We used a machine-learned model to estimate what the named method would give for every value below; these are not calculations or measurements. Some random noise has been added.

The binding energy (drop in energy from two distant neutral defects to one neutral pair) that ML-predicted HSE06 assigns to a single S atom replacing Ge and one F atom in place of a host Si atom in adjacent positions in the SiGe (F-43m) lattice is 2.2 eV.
Method: ML-predicted r2SCAN; property: interface segregation energy (lowest-energy interface site minus semiconductor bulk site); structure: Bi on the Si sublattice sitting between the LaGe film and the SiGe(110) surface (remark: an idealized interface); value: about -1.5 eV.
The ML-predicted r2SCAN work of separation after relaxation for Au(111) in contact with Co2Si-type Ni2Si(210) across an interface containing Zr impurities at 9.7e14 cm⁻² (remark: not checked against measurements) is about 3.5 J/m2.
At the ML-predicted HSE06 level, the pair binding energy (energy of the isolated neutral defects minus that of the neutral pair) for the 1NN complex of substitutional Ni on the Zn site with substitutional C on the Zn site in ZnS (F-43m) is 1.7 eV.
Density functional theory with ML-predicted r2SCAN puts the minimum segregation energy (interface minus semiconductor interior, at the most favourable site) for the Fe_i defect at the interface between CaGe2 and Si(111) (remark: an idealized interface) at -0.9 eV.
With ML-predicted HSE06, the pair binding energy (energy of the isolated neutral defects minus that of the neutral pair) for the P-on-Ge substitution immediately neighbouring Li at a site normally held by Ge in SiGe, ordered as zinc blende (the real alloy is random) is 1.21 eV.
